Surrogate-model predictions

P63/mmc ZrNi3(0001) on Fd-3m TiW(111) [bcc (111)] by ML-estimated r2SCAN+rVV10 => work of separation (WoS) 4.06 J/m²
P6/mmm NdGa2(0001) on Pm-3m RuAl(110) by ML-estimated r2SCAN+rVV10 => work of separation (WoS) 3.49 J/m²